Estimates, from a fitted model

# ML-estimated elastic constant C44 [GPa]; ML-estimated formation enthalpy per atom [eV per atom]; ML-estimated Young modulus [GPa]; ML-estimated volume modulus [GPa]
MnAu₀.₇Pd₁.₃ is 76, -0.38, 140, 137
Rb₂PtBr₆ is 8.4, -1.2, 18, 13.9
PAuO₄ is 17.1, -1.5, 44, 26.8
La₃NdTi₄O₁₄ is 64, -3.6, 200, 150
Be₃Bi₇ is 12.4, 0.08, 43, 41.5
KSrF₃ is 17.0, -3.7, 57, 43.7
Gd₃Os₂₉Si₄B₁₀ is 144, -0.27, 350, 324
Al0.5Sc0.5N is 138, -1.8, 280, 177